{"compound": "Na₄Cu₆O₅", "space_group": "P31c", "method": "ML-HSE", "estimated band-gap energy [eV]": 2.5}
{"compound": "barium copper sulfide fluoride", "space_group": "P4/nmm", "system": "Co incorporated on the Cu sublattice (Co_Cu)", "method": "ML-HSE", "remark": "further charges may be stable", "transition level ε(+/0) measured from the VBM [eV]": 1.1}
{"compound": "amorphous Te-Ge-Ga (20 at.% Ge and 10 at.% Ga, balance Te)", "method": "ML-r2SCAN+rVV10", "remark": "a learned potential made the glass", "material density [g/cm³]": 5.4}
{"compound": "amorphous silicon tantalum aluminum oxynitride (Si₀.₄₅Ta₀.₄₁Al₀.₁₄O₁.₆₃₃N₀.₃₃₅)", "method": "ML-HSE", "remark": "a learned potential made the glass", "estimated band gap including tail states [eV]": 3.8}
{"compound": "bilayer LiC₂S₂O₆F₆", "method": "ML-r2SCAN+rVV10", "remark": "this method failed a lab check", "work of separation [J m⁻²]": 0.14}
{"compound": "Fe₇Co₅Ni₅Rh₇", "space_group": "Pmmm", "method": "ML-r²SCAN", "estimated band-gap energy [eV]": 0.0}
{"compound": "amorphous Al66Ti34 oxide", "method": "ML-r2SCAN+rVV10", "remark": "a learned potential made the glass", "Young's modulus E [GPa]": 149}
{"compound": "amorphous Ta58Pb23Mo19 oxide", "method": "ML-r2SCAN+rVV10", "remark": "a learned potential made the glass", "material density [g/cm³]": 7.2}
{"compound": "SrCa₂SnS₄", "space_group": "P2/m", "method": "ML-DD-RSH-CAM with spin-orbit coupling", "estimated band-gap energy [eV]": 2.7}
{"compound": "amorphous Sb56Y38Ta6 oxynitride with 35% N", "method": "an ML model of a learned potential", "mass density ρm [g/cm³]": 5.4}
{"compound": "P4/mmm MnGa(001) on Pbam PbZrO3(001)", "method": "ML-r2SCAN+rVV10 with HSE06 band edges", "remark": "this method failed a lab check", "Schottky barrier to the conduction band [eV]": 0.5}
{"compound": "ZnO(000-1) covered by NbGe₂", "method": "ML-r²SCAN", "interfacial energy [J m⁻²]": 1.1}
{"compound": "interface between NbPd and amorphous HfO₂, interfacial oxygen 2 nm⁻²", "method": "ML-r²SCAN", "remark": "a learned potential made the glass", "unrelaxed interfacial separation energy per unit area [J m⁻²]": 3.0}
{"compound": "C4H14O6P2Sn", "space_group": "P21/c", "method": "ML-HSE", "estimated band-gap energy [eV]": 6.6}
{"compound": "Pd₄GeAs", "space_group": "Pnma", "method": "ML-r²SCAN", "formation energy [eV per atom]": -0.4}
{"compound": "I4/mmm In(101) on Pm-3m Cu3Au(111)", "method": "ML-r2SCAN+rVV10", "remark": "this method failed a lab check", "work of separation [J m⁻²]": 2.0}